Machine-learning estimates, not calculations

- AlN, H interstitial adjacent to substitutional Sn on the Al site: ML-HSE06 binding energy (positive if they attract) (Sn_Al(+1) + H_i(-1) → Sn_Al–H_i(0)) 1.08 eV
- MgO (Fm-3m), Nb on Mg's site next to Sn on Mg's site: surrogate HSE06 binding energy (positive if they attract) (Fermi level at the conduction band's bottom) 1.13 eV